| formula | space group | functional | estimated band gap [eV] |
|---|---|---|---|
| Np2CuGe2O8 | Cm | ML-HSE06 | 2.03 |
| CaPtSeO6 | P-31c | ML-HSE06 | 4.04 |
| CsBaSb | F-43m | ML-HSE06 | 1.66 |
| KNa2Ca3Se3Br3 | R-3m | ML-HSE06 | 3.81 |
| CdIn2S4 | Fd-3m | ML-DD-r²SCANH with spin-orbit coupling | 2.52 |
| Sc3Cr3PtCl10 | P-1 | ML-HSE06 | 1.41 |
| Ge2Se5 | I41cd | ML-HSE06 | 2.34 |
| Cs2Pa8I15O12 | P-6m2 | ML-HSE06 | 0.24 |
| HgPd2Se2 | Ibam | ML-HSE06 | 0.00 |
| Cu2TiSe4 | Imma | ML-HSE06 | 0.00 |
| PbBi2Te2Se2 | Pnma | ML-HSE06+D3 | 0.93 |
| Ag3VSe4 | P-43m | ML-G0W0 with spin-orbit coupling | 1.73 |
| Rb3Ag2AlSeS3 | Aea2 | ML-HSE06 | 3.03 |
| Ta2ZnMoH28C28O12 | P63/m | ML-HSE06 | 3.49 |
| potassium bismuth sulfide | P41212 | ML-HSEsol | 1.83 |
| Fr3KTe2O8 | P-3m1 | ML-HSE06 | 4.66 |